Estimates, from a fitted model

# ML-estimated static dielectric constant
Ag3Ge8O21Rb7, 7.1
CoO6Y2Zr, 19.2
CeSiTaO6 (Pnma), 22.6
O6PTbTi, 15.8
Ru0.06Ir0.94Br3, 5.9
B3Cu4NdO10, 8.9
Lu2O14SeTe4 (P-1), 14.4
AgH, 16.7
SrTe0.06Ti0.94O3 (Pm-3m), 296
N2ORu2, 17.8
In0.14Sc0.86N, 43.8
K6O23V2W5, 10.8
I3LiZn, 6.9
Ba3YbTa3O12, 30.3
SrCa3Ta2O9 (P-3m1), 22.8
Sr3LaP3O12, 10.1
ClNdO2Sr (Cmcm), 14.2
PbTi0.52Hf0.48O3, 393
Lu0.9Eu0.1PO4, 8.1
Sr2ZnSn2O7, 14.7
Ca7La3V3Rh2O22, 12.6
CuZrO3, 15.4
AlDyS3, 15.4
As2NiO10Ti2, 12.0